Output of a DFT surrogate for materials that may not exist:

* Si-La-Sr-O glass (cation ratio Si:La:Sr = 49:43:8): ML-HSE06 (remark: a learned potential made the glass) estimated gap with tail states 5.66 eV
* Cu(001) on top of TiO2(101) (rutile type): ML-r2SCAN+rVV10 with HSE06 band edges electron barrier 0.42 eV
* amorphous Ge1O0.44N1.04 on InAlAs2: ML-r2SCAN with hybrid band edges (remark: a learned potential made the glass; this method failed a lab check) electron barrier 0.38 eV
* YOF(0001) [R-3m] grown on SmSF(001) [P4/nmm]: ML-r2SCAN+rVV10 (remark: this method failed a lab check) work of separation 0.67 J/m²
* BaLaAlTe4 in Pnma, (001) surface: ML-r2SCAN surface energy 0.35 J/m2
* monolayer WSe2 on CoSi2(111): ML-r2SCAN+rVV10 with HSE06 band edges (remark: this method failed a lab check) electron barrier 1.49 eV
* RbKMoSe4 in No. 11, (10-1) surface: ML-r2SCAN+rVV10 ionization energy 4.76 eV
* Sc7Se10 in No. 9, (100) surface: an ML model of the study of adsorption in HSE06+D4 (starting from r2SCAN's structures) adsorption energy of H by HSE06+D4 -0.12 eV
* GdV3O6 in No. 19: ML-r2SCAN shear modulus 80 GPa
* CdxMg1−xS (x = 0.3125)/GaAs heterojunction on GaAs(001): ML-HSE06 with spin–orbit coupling (remark: this method failed a lab check) electron barrier from the first layer into the second -0.11 eV
* R-3 MgTiO3(0001) on I-42d AgAlS2(101): ML-r2SCAN+rVV10 with HSE06 band edges valence offset (film less substrate) -1.93 eV
* Sr2Mg6SnP6 in No. 148: ML-r2SCAN, without spin-orbit coupling, averaged at 300 K, over all directions mean hole mass 1.18 mₑ
* Sr3In2S5F2 in No. 139, (110) surface, from the bulk band edges: ML-r2SCAN ionization energy 5.75 eV
* MnCuZn2 in No. 225: ML-r2SCAN estimated band gap 0.00 eV
* NbCu3B6Au2 in P4mm: ML-r2SCAN plasma frequency 3.75 eV
* YMn11Ge in No. 129: ML-r2SCAN estimated band gap 0.00 eV
* GdLaO3 in No. 185: ML-r2SCAN, with HSE06's ε∞ static dielectric constant 16.3
* Li4ScCuW2O10 in No. 2: ML-r2SCAN electronic permittivity 4.87
* Mg2CdTeS2 in No. 36: ML-DD-RSH-CAM with spin-orbit coupling estimated band gap 3.67 eV
* Mg2HgTe3 in No. 119, (001) surface, from the bulk band edges: ML-r2SCAN ionization energy 5.68 eV
* Sb in R-3m, dilute Zr solute: ML-r2SCAN+rVV10 heat of solution from its element 0.27 eV
* amorphous Ge10As13Te77: ML-r2SCAN+D3 (remark: a learned potential made the glass) formation energy 0.10 eV/atom
* Li2Ca3Zn2P4 in P-3m1: ML-r2SCAN+rVV10 hole mass 0.40 m_e
* KRb7Tc8Po8O48 in P312: ML-r2SCAN mean electron effective mass 6.1 m_e
* ScGa2 on AlN(000-1): ML-r2SCAN interface energy 1.68 J/m²
* Ba2ZnSi2O7 in C2/c, Ti on Si's site: ML-r2SCAN with HSE06 band edges (remark: further charges may be stable) transition level above valence band (0/-1) 5.32 eV
* Rh3PO in No. 63: ML-r2SCAN plasma frequency 3.36 eV
* W(110) on KBr(001) (rock salt structure): ML-r2SCAN+rVV10 with HSE06 band edges electron barrier 1.99 eV
* MgS/InxGa1−xAs (x = 0.625) heterojunction on InP(001): ML-HSE06 with spin–orbit coupling (remark: this method failed a lab check) hole barrier from the first layer into the second -2.18 eV
* ScN(100) [Fm-3m]/K2Pt(111) [Fm-3m]: ML-r2SCAN+rVV10 with HSE06 band edges valence offset (film less substrate) 0.70 eV
* Mg-doped Co at 550 K: ML-r2SCAN free energy of segregation to grain boundaries -0.53 eV
* Ti5MoC6 in No. 12, (001) surface: ML-PBEsol work function 3.49 eV